Estimated by a model fitted to DFT

crystal  symmetry  system  theory  result
BN  F-43m  Re on B's site next to interstitial H  ML-predicted HSE06  binding energy (positive if they attract) (Re_B(0) + H_i(0) → Re_B–H_i(0)) 2.66 eV
theta-Al2O3  -  Al monovacancy paired with a Cr interstitial defect (V_Al–Cr_i)  ML-HSE06  binding energy (positive if they attract) (v_Al(-1) + Cr_i(+2) → v_Al–Cr_i(+1)) 4.33 eV